# Learned estimates of DFT results (not first-principles results)

We ran ML-DFT (r2SCAN) on CdZn$_{2}$TeO$_{6}$ (space group C2/c) (at 300 K) and found that its heat-capacity-weighted phonon–phonon linewidth in per cent of frequency is 2.31.

We ran ML-DFT (r2SCAN) on La2AlRhO6 (space group P21/c) (at 300 K) and found that its heat-capacity-weighted phonon–phonon linewidth in per cent of frequency is 2.19.

We ran ML-DFT (r2SCAN) on NaCaF$_{3}$ (space group Pnma) (at 300 K) and found that its heat-capacity-weighted phonon–phonon linewidth in per cent of frequency is 7.75.

We ran ML-r²SCAN+rVV10 on SmOBr (space group P4/nmm) (at 300 K) and found that its heat-capacity-weighted phonon–phonon linewidth in per cent of frequency is 1.46.